Surrogate-model predictions

At the ML-predicted DFT-r2SCAN level, interstitial aluminum diffusion in cubic GaAs (space group F-43m) (zinc-blende, -1 charge state) shows a migration barrier of 1.03 eV. At the ML-estimated DFT-r2SCAN level, S migration by the interstitial mechanism in YOF (space group R-3m) (rhombohedral, charge +2) shows a migration barrier of 1.48 eV.